Approximate values from a learned model for known or invented materials.

With ML-r2SCAN with HSE06 band edges, we obtain for Li on In's site in LiInMo3O8 (P3m1) (in the growth that favours it most) (remark: further charges may be stable) a formation energy with the Fermi level at midgap of 1.3 eV. Calculations on a Si substitutional on B in tetraboron carbide (Cm) with an ML model of the study of a defect (r2SCAN, against HSE06's band edges) (remark: further charges may be stable) yield a defect formation enthalpy at mid-gap E_F under the growth conditions most favourable to the defect of 2.2 eV.